Surrogate-model predictions

Task: estimate the ML-estimated r2SCAN+rVV10 result for cubic TmMg(110) on ilmenite-type CaSnO3(01-12) (remark: this method failed a lab check: work of separation).
Answer: work of separation 2.85 J m-2

Q: What does ML-estimated r2SCAN+rVV10 give for fcc Cu(111) on tetragonal WSi2(001)?
A: The work of separation is 3.42 J m-2.

Q: What does ML-estimated r2SCAN+rVV10 give for α-MoGe2(100) on hexagonal ScTe(10-10)?
A: The work of separation is 1.06 J m-2.

Q: What does ML-estimated r2SCAN+rVV10 give for hexagonal WB2(10-12) on hexagonal V2AlC(0001)?
A: The work of separation is 5.21 J m-2.

Task: estimate the ML-estimated r2SCAN+rVV10 result for cubic VH2(110) on hexagonal MoSe2(0001) (remark: this method failed a lab check: work of separation).
Answer: work of separation 1.06 J m-2

Q: What does ML-estimated r2SCAN+rVV10 give for orthorhombic TiSi(001) on cubic AlSb(110) (remark: this method failed a lab check: work of separation)?
A: The work of separation is 1.22 J m-2.

Task: estimate the ML-estimated r2SCAN+rVV10 result for Fd-3m MgAl2O4(110) on P21/c LaTaO4(100).
Answer: work of separation 1.51 J m-2

Q: What does ML-estimated r2SCAN+rVV10 give for Pcca BiGaO3(100) on I4/mmm Na4OI2(001)?
A: The work of separation is 0.38 J m-2.